Surrogate-model predictions

surrogate HSE06 predicts that B on Hf's site next to a vacancy of O in monoclinic HfO2 (P21/c) has a binding energy (positive if they attract) (Fermi level at the conduction band's bottom) of 0.66 eV.

ML-estimated HSE06 predicts that the Te-Ti pair (Te_Sb–Ti_Ga) in cubic GaSb has a binding energy (positive if they attract) (Te_Sb(+1) + Ti_Ga(+1) + 2 e⁻ → Te_Sb–Ti_Ga(0)) of 0.14 eV.

ML-estimated HSE06 gives Sn on Si's site next to interstitial Be in 4H-SiC (P63mc) a binding energy (positive if they attract) (Fermi level at the conduction band's bottom) of 0.19 eV.

estimated HSE06 predicts that the Ga-Na pair (Ga_As–Naᵢ) in cubic AlAs has a binding energy (positive if they attract) (Ga_As(-1) + Na_i(+1) → Ga_As–Na_i(0)) of 0.63 eV.

ML-predicted HSE06 gives the Ta-Fe pair (Ta_Ga–Feᵢ) in ZB GaAs a binding energy (positive if they attract) (between neutral defects) of 0.36 eV.

estimated HSE06 gives La on Mo's site next to W on Mo's site in 2H-MoS2 (P63/mmc) a binding energy (positive if they attract) (La_Mo(+1) + W_Mo(0) → La_Mo–W_Mo(+1)) of 0.07 eV.

surrogate HSE06 predicts that the As-Zr pair (As_O–Zr_Al) in alpha-Al₂O₃ (R3̄c) has a binding energy (positive if they attract) (Fermi level at the conduction band's bottom) of 0.45 eV.

surrogate HSE06 predicts that the Cd-Sr pair (Cd_Zr–Sr_Hf) in monoclinic ordered Hf₀.₅Zr₀.₅O₂ (Pc) (an ordered alloy) has a binding energy (positive if they attract) (Fermi level at mid-gap) of -0.46 eV.

ML-estimated HSE06 gives F on O's site next to W on Zr's site in monoclinic ZrO2 (P21/c) a binding energy (positive if they attract) (between neutral defects) of 0.59 eV.

estimated HSE06 gives the Ca-Mg pair (Ca_B–Mg_B) in cubic BN (F4̄3m) a binding energy (positive if they attract) (Ca_B(+1) + Mg_B(+1) → Ca_B–Mg_B(+2)) of 1.43 eV.

ML-estimated HSE06 predicts that the Al-Zn pair (Al_Si–Zn_Si) in diamond cubic Si (Fd3̄m) has a binding energy (positive if they attract) (Fermi level at mid-gap) of 0.63 eV.

ML-HSE06 predicts that the Ag-O pair (Ag_Hf–Oᵢ) in tetragonal HfSiO₄ (I4₁/amd) has a binding energy (positive if they attract) (Ag_Hf(-2) + O_i(0) → Ag_Hf–O_i(-2)) of 1.06 eV.

ML-predicted HSE06 gives the Mn-Sc pair (Mn_Al–Sc_Al) in w-AlN a binding energy (positive if they attract) (between neutral defects) of 0.12 eV.

estimated HSE06 predicts that the Ge-Cr pair (Ge_Zn–Crᵢ) in wurtzite ZnO has a binding energy (positive if they attract) (between neutral defects) of 0.68 eV.

estimated HSE06 gives Ba on Zn's site next to Li on Zn's site in zinc-blende ZnS (F-43m) a binding energy (positive if they attract) (between neutral defects) of 0.33 eV.

ML-predicted HSE06 gives the Y-N pair (Y_Si–Nᵢ) in alpha-quartz SiO₂ a binding energy (positive if they attract) (Y_Si(0) + N_i(+1) → Y_Si–N_i(+1)) of 2.19 eV.

ML-estimated HSE06 gives P on Ga's site next to interstitial Ga in wurtzite GaN (P63mc) a binding energy (positive if they attract) (between neutral defects) of 2.38 eV.

ML-estimated HSE06 gives the Be-Li pair (Be_Ge–Liᵢ) in alpha-Ge a binding energy (positive if they attract) (between neutral defects) of 1.4 eV.

estimated HSE06 gives Al on Ti's site next to Si on O's site in anatase TiO2 (I41/amd) a binding energy (positive if they attract) (Al_Ti(-1) + Si_O(-2) → Al_Ti–Si_O(-3)) of -0.02 eV.

ML-estimated HSE06 predicts that the As-H pair (As_Ga–Hᵢ) in monoclinic Ga₂O₃ has a binding energy (positive if they attract) (between neutral defects) of 0.44 eV.

ML-HSE06 gives the Ga-Mg pair (Ga_La–Mg_La) in hexagonal La₂O₃ a binding energy (positive if they attract) (between neutral defects) of 0.28 eV.

ML-HSE06 gives N on O's site next to Na on Sc's site in cubic Sc2O3 (Ia-3) a binding energy (positive if they attract) (N_O(+2) + Na_Sc(-2) → N_O–Na_Sc(0)) of 1.67 eV.

ML-estimated HSE06 predicts that the F-Ni pair (Fᵢ–Niᵢ) in bixbyite In₂O₃ has a binding energy (positive if they attract) (between neutral defects) of 2.1 eV.